Within ML-r2SCAN+rVV10, Cs3US8 [I-42m] is found to have an electron effective mass of 13.9 m_0. Within ML-DFT-r2SCAN, CaHfAg2Bi2N10 [P-1] is found to have an electron effective mass of 0.72 m_0. K4CuSi2O7 [P-1] was studied in ML-DFT-r2SCAN, where its electron effective mass equals 25.1 m_0. Within ML-r2SCAN+rVV10, K2ZrTe3 [P21/c] is found to have an electron effective mass of 0.80 m_0.